Surrogate-model predictions

Compound	Theory	Remark	Work of separation [J/m²]
cubic V3Si (111)/tetragonal Sn (100) interface	surrogate r2SCAN+rVV10	-	2.9
cubic ScPd3 (111)/orthorhombic Ca3Ti2O7 (110) interface	surrogate r2SCAN+rVV10	this method failed a lab check: work of separation	1.4